ML estimates for materials that may not exist (not first-principles results):

crystal	functional	remark	estimated Tauc gap [eV]
non-crystalline (BaO)0.913(Y2O3)0.087	ML-r2SCAN with HSE06's shift	a learned potential made the glass; this method failed a lab check	3.66
amorphous Al57Zr43 oxynitride with 6% N	ML-r2SCAN with HSE06's shift	a learned potential made the glass; this method failed a lab check	4.67
amorphous Zr40N38B22 oxide	ML-r2SCAN with HSE06's shift	a learned potential made the glass; this method failed a lab check	4.34
non-crystalline Al0.92Zr0.08O0.676N0.576	ML-r2SCAN with HSE06's shift	a learned potential made the glass; this method failed a lab check	4.06
non-crystalline (ZrO2)0.783(SiO2)0.159(Y2O3)0.058	ML-r2SCAN with HSE06's shift	a learned potential made the glass; this method failed a lab check	5.24
non-crystalline In34C16S50	ML-r2SCAN with HSE06's shift	a learned potential made the glass; this method failed a lab check	1.58
non-crystalline (Ta2O5)0.389(SrO)0.611	ML-r2SCAN with HSE06's shift	a learned potential made the glass; this method failed a lab check	5.13
non-crystalline As5Sb33Te28Se34	ML-r2SCAN with HSE06's shift	a learned potential made the glass; this method failed a lab check	0.94
non-crystalline Si0.87B0.05Sr0.04Al0.04O0.274N1.094	ML-r2SCAN with HSE06's shift	a learned potential made the glass; this method failed a lab check	4.64
amorphous Ge50Se21Te29	ML-r2SCAN with HSE06's shift	a learned potential made the glass; this method failed a lab check	0.49
non-crystalline (ZrO2)0.693(Al2O3)0.176(Sc2O3)0.131	ML-r2SCAN with HSE06's shift	a learned potential made the glass; this method failed a lab check	5.29
amorphous Si68P17Ti15 oxide	ML-r2SCAN with HSE06's shift	a learned potential made the glass; this method failed a lab check	4.77
a-B2O3–ZnO–Al2O3 (66.1 mol% B2O3, 30.5 mol% ZnO, 3.4 mol% Al2O3)	ML-r2SCAN with HSE06's shift	a learned potential made the glass; this method failed a lab check	6.01
non-crystalline Si0.66Zr0.34O1.217N0.522	ML-r2SCAN with HSE06's shift	a learned potential made the glass; this method failed a lab check	4.02
non-crystalline (HfO2)0.667(B2O3)0.273(Al2O3)0.06	ML-r2SCAN with HSE06's shift	a learned potential made the glass; this method failed a lab check	5.89
non-crystalline (Al2O3)0.351(HfO2)0.5(TiO2)0.149	ML-r2SCAN with HSE06's shift	a learned potential made the glass; this method failed a lab check	4.32